Rough figures, taken from calculations and perturbed at random

crystal	symmetry	case	functional	acceptor ionization energy (0/-1) [eV]
β-Ga2O3	C2/m	N on O's site	approximate hybrid DFT (HSE06)	2.64